Within ML-r2SCAN+rVV10 with HSE06 band edges, the La2Hf2O7(110)/TiO2(110) (P42/mnm) heterojunction is found to have a conduction band discontinuity ΔEc (positive if higher in La2Hf2O7) of 2.66 eV. Within ML-r2SCAN+rVV10 shifted to the HSE06 gap, C8H6FN3O2S4 (P-1, triclinic) is found to have a n∞ of 2.01. LaFe4Zn (F-43m, cubic) was studied in ML-DFT-r2SCAN, where its total solar absorptance of an opaque surface equals 38.8 %. Within ML-r2SCAN+U shifted to the HSE06 gap, titanium(IV) sulfite (P21/c, monoclinic) is found to have a maximum theoretical PV efficiency for a 0.5-micrometer-thick absorber (direct absorption only) of 2.7 %. La4RhFe (Cmmm, orthorhombic) was studied in ML-DFT-r2SCAN, where its absorption cross section per unit volume of a small sphere in water from 400 to 700 nm equals 17.2 μm²/μm³. Sr3Mg2Au4 (C2/m, monoclinic) was studied in ML-DFT-r2SCAN, where its reflectivity at 650 nm equals 65.2 %. TcTeS (P63mc, hexagonal) was studied in ML-r2SCAN+rVV10 and r2SCAN, where its longitudinal piezoelectric g constant maximised over direction equals 27 mV m/N. Sr3Sc2Zn13 (Pmmn, orthorhombic) was studied in ML-DFT-r2SCAN, where its ε2 at 2 eV excluding the intraband (Drude) term equals 15.5. Within ML-r2SCAN shifted to the HSE06 gap, RuOsP4 (P2/m, monoclinic) is found to have a refractive index along the c axis at 589 nm of 4.32. Within ML-r2SCAN+rVV10, Ca2Hf3S8 (C2/m) (at 300 K) is found to have a Cv-weighted anharmonic phonon linewidth as % of frequency of 2.25. Cs3Pb2NpS6 (C2/m, monoclinic) was studied in ML-r2SCAN+rVV10, where its average phonon frequency ⟨ω⟩ equals 127 1/cm. CsCa6Nb5O19 (P63/m, hexagonal) was studied in ML-DFT-r2SCAN, where its θD (from mean phonon frequency) equals 649 K. VSnAs (F-43m, cubic) was studied in ML-DFT-r2SCAN, where its ε2 at 0.75 eV excluding the intraband (Drude) term equals 24.8. Rb2BAuS6 (R3, rhombohedral) was studied in ML-r2SCAN shifted to the HSE06 gap, where its direct absorption edge (α = 10 μm⁻¹) equals 2.92 eV. CaGe3Te4 (I4/m, tetragonal) was studied in ML-r2SCAN+rVV10 shifted to the HSE06 gap, where its ordinary refractive index at 589 nm equals 5.15. Within ML-r2SCAN+U, FeB3O6 (Pna21, orthorhombic) is found to have an energetic preference for ferromagnetism over the lowest-lying alternative ordering of -15 meV per magnetic atom. V4Cu3Sb3Pt3O24 (P-31c, trigonal) was studied in ML-DFT-r2SCAN, where its DOS(EF) equals 0.194 per eV per atom. ZnAu2F8 (I422) was studied in ML-DFT-r2SCAN, where its hole eff. mass (c direction) equals 4.3 m₀. Within ML-DFT-r2SCAN, Ti3RhGa2C (Fd-3m, cubic) is found to have an ε2 at 1.5 eV excluding the intraband (Drude) term of 25.8. Within ML-r2SCAN+rVV10, MnAs2Te4 (R-3m, rhombohedral) is found to have a mean atomic volume of 27.2 A^3/atom. Within ML-DFT-r2SCAN, the neutral v_Au defect in AuFeS3 (Pnma, orthorhombic) is found to have a M_tot(with vacancy) − M_tot(pristine) of 0.016 Bohr magnetons. Sc2SNi3 (Cmmm) was studied in ML-DFT-r2SCAN, where its C13 equals 101 GPa. Sc3NTe3 (P21/c, monoclinic) was studied in ML-DFT-r2SCAN, where its r²SCAN bandgap excluding SOC equals 0.77 eV. Sr3Ga3Bi4O2F2 (I4mm) was studied in ML-r2SCAN+rVV10, where its vibrational zero-point energy equals 30.2 meV atom⁻¹.